Estimates, from a fitted model

Columns: ML-estimated microhardness [GPa]; ML-estimated Debye temperature θ_D [K]
CoOsSiW: 11 331
As3GaRb4Se7: 1.2 153
CdCuNdS3: 2.5 265
B6Cu4O13: 14 721
Lu2Te3: 2.2 184
O5PdPr2Sr: 7.4 377
GaNa: 1.8 262
Er(CoGa)2: 4.4 323
CoCrCuFeGa: 4.1 347
FMgNbVZr: 5.1 339
Rb2P3O8: 2.7 307
DyS6Ta3: 5.5 315
Mo3Sb: 8.0 373
PrCrB4: 23 743
As4MoO20Sr7: 4.2 370
Mn2.66Al0.06B2Rh4.94: 6.1 360
Ho3Sr4: 0.58 144
cubic Ta0.1Hf0.9C (Fm-3m): 28 561
hexagonal Co9Mn3Si (P6_3/mmc): 4.6 441
Ni5Ag8: 2.3 271
Bi2F2PbSe2: 1.0 165
Ti0.84Fe0.16O1.926: 8 647
AlNaSTe: 1.7 212
Fe5La3O12: 8 460